Neural-network predictions for known or invented materials

Q: What does ML-r²SCAN+rVV10 give for the (10-2) surface of Ca₁₆Ag₇AsIr₇Pd (space group P2/m, no. 10)?
A: The work function φ is 3.02 eV.

Q: What does ML-r²SCAN+rVV10 give for the (0001) surface of La6Co2Pt (space group P-31m)?
A: The work function φ is 2.95 eV.